Estimates for ideal, clean interfaces

## rock-salt indium monotelluride (110) on a monoclinic niobium triselenide (001) substrate
ML-r2SCAN+rVV10 results
interface separation energy: 0.51 J m-2

## cubic LaZn(110) on a cubic cesium hexachloroplatinate (110) substrate
ML-r2SCAN+rVV10 results
remark: this method failed a lab check: work of separation
interface separation energy: 1.5 J m-2

## L12 CuAu3(110) on a tetragonal Si3Ge(112) [diamond structure (110)] substrate
ML-r2SCAN+rVV10 results
remark: this method failed a lab check: work of separation
interface separation energy: 2.69 J m-2

## cubic TiW(100) [bcc (100)] on an orthorhombic cobalt monoboride (001) substrate
ML-r2SCAN+rVV10 results
interface separation energy: 4.88 J m-2

## indium monoselenide (0001) (P-6m2) on a trigonal praseodymium oxysulfide (0001) substrate
ML-r2SCAN+rVV10 results
interface separation energy: 0.5 J m-2

## Im-3m W(100) on R-3m RbLaO2(0001)
ML-r2SCAN+rVV10 results
remark: this method failed a lab check: work of separation
interface separation energy: 0.35 J m-2

## tetragonal titanium hydride (112) on a tetragonal tin(110) substrate
ML-r2SCAN+rVV10 results
interface separation energy: 1.62 J m-2

## CsCl-type TbZn(100) on a tetragonal titanium aluminide (101) substrate
ML-r2SCAN+rVV10 results
interface separation energy: 2.97 J m-2

## L10 platinum manganese (110) on an α-Pa(101) substrate
ML-r2SCAN+rVV10 results
interface separation energy: 4.14 J m-2

## hexagonal chromium disilicide (10-10) on a cubic ScPdSb(100) substrate
ML-r2SCAN+rVV10 results
interface separation energy: 2.74 J m-2

## Pm-3m CoGa(111) on Pmmn TaNi3(010)
ML-r2SCAN+rVV10 results
interface separation energy: 4.84 J m-2

## Pnma BaBr2(100) on Cmcm Ca3VN3(100)
ML-r2SCAN+rVV10 results
interface separation energy: 0.91 J m-2

## zirconium(0001)–yttrium fluoride (111) interface
ML-r2SCAN+rVV10 results
remark: this method failed a lab check: a work of adhesion's change between two substrates
work of interfacial separation per unit area: 1.29 J m-2

## tetragonal Cu2HgSiTe4(110) on a monoclinic arsenic triselenide (010) substrate
ML-r2SCAN+rVV10 results
interface separation energy: 0.33 J m-2

## hexagonal tungsten mononitride (0001) on a cubic K2Pt(110) substrate
ML-r2SCAN+rVV10 results
remark: this method failed a lab check: work of separation
interface separation energy: 2.08 J m-2

## WC-type zirconium monotelluride (11-20) on a hexagonal Mo2GaC(0001) substrate
ML-r2SCAN+rVV10 results
interface separation energy: 2.89 J m-2

## rhodium(001)–bismuth oxychloride (001) interface
ML-r2SCAN+rVV10 results
remark: this method failed a lab check: a work of adhesion's change between two substrates
work of interfacial separation per unit area: 0.78 J m-2

## hexagonal tantalum disulfide (0001) on a tetragonal MnGa(001) substrate
ML-r2SCAN+rVV10 results
interface separation energy: 2.4 J m-2

## tetragonal dimolybdenum boride (001) on an orthorhombic YGe3(010) substrate
ML-r2SCAN+rVV10 results
interface separation energy: 4.67 J m-2

## β′-TaRu(101) on a hexagonal palladium silicide (10-10) substrate
ML-r2SCAN+rVV10 results
interface separation energy: 3.88 J m-2

## I4/mcm W5Si3(110) on Fm-3m ScS(100)
ML-r2SCAN+rVV10 results
interface separation energy: 1.81 J m-2

## tetragonal PdHg(111) on a monoclinic SrBi2O4(100) substrate
ML-r2SCAN+rVV10 results
remark: this method failed a lab check: work of separation
interface separation energy: 0.69 J m-2

## trigonal zirconium ditelluride (0001) on a cubic V3Sb(100) substrate
ML-r2SCAN+rVV10 results
interface separation energy: 1.54 J m-2

## hexagonal cadmium(10-10) on a titanium disilicide (111) (Fddd) substrate
ML-r2SCAN+rVV10 results
interface separation energy: 1.29 J m-2